GaMo deposited on a-Al2O3, interfacial oxygen 7 nm⁻² was studied in ML-DFT-r2SCAN (remark: a learned potential made the glass), where its work of separation W_sep without relaxation equals 2.1 J m⁻².

Within ML-DFT-r2SCAN, Ta3Ti deposited on a-HfSiO4 (remark: a learned potential made the glass) is found to have a work of separation W_sep without relaxation of 2.6 J m⁻².

Within ML-DFT-r2SCAN, crystalline BiC deposited on a-ZrO2, interfacial oxygen 4.5 nm⁻² (remark: a learned potential made the glass) is found to have a work of separation W_sep without relaxation of 2.5 J m⁻².

crystalline Ti3ScN4 deposited on a-Al2O3 was studied in ML-DFT-r2SCAN (remark: a learned potential made the glass), where its work of separation W_sep without relaxation equals 1.2 J m⁻².

Within ML-DFT-r2SCAN, Sc3Mn deposited on a-ZrO2, interfacial oxygen 7 nm⁻² (remark: a learned potential made the glass) is found to have a work of separation W_sep without relaxation of 4.0 J m⁻².

Ta3La deposited on a-ZrO2 was studied in ML-DFT-r2SCAN (remark: a learned potential made the glass), where its work of separation W_sep without relaxation equals 2.9 J m⁻².

Tl3Ru deposited on a-ZrO2 was studied in ML-DFT-r2SCAN (remark: a learned potential made the glass), where its work of separation W_sep without relaxation equals 0.3 J m⁻².

Within ML-DFT-r2SCAN, Nb3Ag on amorphous SiO2 (remark: a learned potential made the glass) is found to have a work of separation W_sep without relaxation of 0.9 J m⁻².

Ir3Cd deposited on a-ZrO2 was studied in ML-DFT-r2SCAN (remark: a learned potential made the glass), where its work of separation W_sep without relaxation equals 1.3 J m⁻².

largely disordered La3Cr deposited on a-ZrO2, interfacial oxygen 7 nm⁻² was studied in ML-DFT-r2SCAN (remark: a learned potential made the glass), where its work of separation W_sep without relaxation equals 4.0 J m⁻².

Within ML-DFT-r2SCAN, Mn3Ti deposited on a-Al2O3 (remark: a learned potential made the glass) is found to have a work of separation W_sep without relaxation of 3.0 J m⁻².

crystalline Rh deposited on a-ZrO2, interfacial oxygen 4.5 nm⁻² was studied in ML-DFT-r2SCAN (remark: a learned potential made the glass), where its work of separation W_sep without relaxation equals 1.9 J m⁻².